Estimates for ideal, clean interfaces

Task: estimate the ML-r²SCAN+rVV10 result for Ni₃Sn₄ (100) on a RbTmO₂ (0001) substrate (remark: this method failed a lab check: work of separation).
Answer: work of separation 0.51 J/m²